Machine-learning estimates, not calculations

formula  space group  system  method  result
4H-SiC  -  complex of Cu in place of one C atom and Pd on the C site  ML-HSE06  binding energy (positive if they attract) (Cu_C(-1) + Pd_C(0) → Cu_C–Pd_C(-1)) 1.55 eV
θ-Al2O3  C2/m  Zr on Al's site next to interstitial Ni  ML-HSE06  energy lowering upon pairing, Zr_Al(+1) + Ni_i(0) → Zr_Al–Ni_i(+1) 0.46 eV
baddeleyite-type HfO2  -  1NN complex of Mo at a site normally held by Hf with an interstitial Be atom  ML-predicted HSE06  binding energy (positive if they attract) (Mo_Hf(+1) + Be_i(+2) → Mo_Hf–Be_i(+3)) -0.33 eV
wurtzite gallium nitride  -  indium atom occupying a gallium lattice site neighboring the vanadium interstitial  estimated hybrid DFT (HSE06)  pairing energy ((In<sub>Ga</sub>-vanadium<sub>i</sub>)<sup>0</sup> formed from In<sub>Ga</sub><sup>0</sup> + vanadium<sub>i</sub><sup>0</sup>, isolated defects minus complex) 0.18 eV